{"formula": "Mo-terminated strontium molybdate(IV) (001)–nickel(111) interface", "xc": "ML-r2SCAN+rVV10", "remark": "this method failed a lab check", "contact angle [degrees]": 93}
{"formula": "B-terminated aluminum diboride (0001)–osmium(0001) interface", "xc": "ML-r2SCAN+rVV10", "remark": "this method failed a lab check", "contact angle [degrees]": 81}
{"formula": "lithium metasilicate (100)–cadmium(0001) interface", "xc": "ML-r2SCAN+rVV10", "remark": "this method failed a lab check", "contact angle [degrees]": 100}
{"formula": "CuPd(110) on Hf-ended SrHfO3(010) (orthorhombic perovskite structure)", "xc": "ML-r2SCAN+rVV10", "remark": "this method failed a lab check", "contact angle [degrees]": 105}
{"formula": "palladium silicide (11−21)–nickel(111) interface", "xc": "ML-r2SCAN+rVV10", "remark": "this method failed a lab check", "contact angle [degrees]": 63}
{"formula": "zinc tungstate (010)–Pt₃Sn(111) interface", "xc": "ML-r2SCAN+rVV10", "remark": "this method failed a lab check", "contact angle [degrees]": 124}
{"formula": "PtCoO₂(01−12)–AgMg(110) interface", "xc": "ML-r2SCAN+rVV10", "remark": "this method failed a lab check", "contact angle [degrees]": 4}
{"formula": "Mo-terminated molybdenum monocarbide (0001)–iridium(111) interface", "xc": "ML-r2SCAN+rVV10", "remark": "this method failed a lab check", "contact angle [degrees]": 16}